Machine-learning estimates, not calculations

crystal; method; remark; work of separation (WoS) [J m⁻²]
iridium monosilicide (011)/AlB2-type yttrium disilicide (11-20) stack; ML-r2SCAN+rVV10; -; 2.28
nickel antimonide (10-10)/PrCd(100) stack; ML-r2SCAN+rVV10; -; 2.51
lutetium(10-10)/copper(111) stack; ML-r2SCAN+rVV10; -; 3.34
HoRh(110)/dinickel boride (101) stack; ML-r2SCAN+rVV10; -; 3.7
Pt6Si5(001)/zinc diselenide (110) stack; ML-r2SCAN+rVV10; this method failed a lab check: work of separation; 1.44
Pm-3m LuMg(100) on R-3m Y2C(10-14); ML-r2SCAN+rVV10; -; 2.43
ZrPtGe(100)/iron platinum (100) stack; ML-r2SCAN+rVV10; -; 4.61
tin dioxide (100)/silicon disulfide (010) stack; ML-r2SCAN+rVV10; -; 0.22